Estimates, from a fitted model

For each compound: ML-estimated formation enthalpy [eV/atom]; ML-estimated polycrystalline bulk modulus [GPa]; ML-estimated room-temperature thermal conductivity [W/mK]; ML-estimated melting point [K]
AsO [C2/c, #15], -1.03 17.1 3.7 670
K2Rb3Ce5Se10, -2.02 33.2 1.3 1600
AlCo2Mo, -0.27 217 23 1800
Pd2PtB, -0.25 220 54 1400
Sr3N2, -0.70 61 2.4 1500
Er2Ge4Te7, -0.63 39.8 0.9 1100
NaAlGe2O6 [C2/c, #15], -2.42 117 5.7 1600
SrIrPdF, -1.57 112 21 1500
MoH2, 0.01 182 41 1100
Cs3AlN2, -0.44 24.6 1.1 840
YIO, -3.02 37.8 3.5 1700
FeI3, -0.30 12.8 1.1 620
TiSF6, -2.63 14.8 1.4 440
Ba3N2, -0.67 36.7 1.1 1200
Pt5Au, 0.04 262 49 1700
TeS, 0.00 17.0 1.9 590